Estimates, from a fitted model

For each compound: ML-estimated bulk modulus B [GPa]; ML-estimated Debye temperature [K]
AlScEu: 44.1, 250
Al9VFe2: 123, 520
PdTi6SiC4: 183, 640
LaNi4.8Au0.2: 138, 350
Ir0.8Ru0.2 [Fm-3m]: 337, 420
Al(BrO3)3 [P63]: 27.2, 290
Cd2C: 94, 290
V3Co4: 202, 420